Estimates from a network trained on simulations for real and hypothetical materials.

According to ML-r²SCAN, the LuAl/a-HfO2 interface (remark: a learned potential made the glass) has an unrelaxed W_ad of 3.38 J/m².

At the ML-r²SCAN level, Sr3Mg3Ga2N (Fm-3m) shows a plasma energy ħω_p of 3.02 eV.

At the ML-r2SCAN+rVV10 with HSE06 band edges level, WS2 monolayer supported on Ir (111) (remark: this method failed a lab check) shows a Schottky barrier to the conduction band of 0.86 eV.

At the ML-r2SCAN+rVV10 level, Cr (110)/HfGeO4 (001) (scheelite type) (remark: this method failed a lab check) shows an ideal work of separation (W_sep) of 2.31 J/m².

According to ML-r²SCAN, amorphous S75Al25 oxynitride with 40% N (remark: a learned potential made the glass) has an estimated E_g (with band tails) of 3.01 eV.

At the ML-r2SCAN+rVV10 with HSE06 band edges level, a cubic GaAs (110)/cubic CoAl2O4 (110) junction, coincidence cell 2 shows a valence-band offset (GaAs minus CoAl2O4) of 2.18 eV.

At the ML-r2SCAN+rVV10 level, Fr2LiTaS4 (Fddd) shows a hole mass of 2.41 m_e.

According to ML-r²SCAN, a neutral Sn vacancy in Sn (Fd-3m) (Sn-rich) has an E_f of 2.26 eV.

At the ML-r²SCAN level, RbWO3(OH) (P212121, orthorhombic) shows an enthalpy of formation of -2.07 eV atom⁻¹.

At the ML-r2SCAN with hybrid band edges level, amorphous Sm0.7Nb0.3O1.8 on 4H-SiC (remark: a learned potential made the glass; this method failed a lab check; 4f levels left out) shows a conduction band offset (Sm0.7Nb0.3O1.8 minus 4H-SiC) of -0.16 eV.

At the ML-r²SCAN level, BaCuNbS4 (I-4, tetragonal) shows a clamped-ion dielectric permittivity ε(∞) of 5.81.

At the ML-r²SCAN level, Ba and Y on each other's sites in Ba3YB9S18 (P63/m) (charge: 0) shows an energy cost of swapping two nearby atoms of 1.99 eV.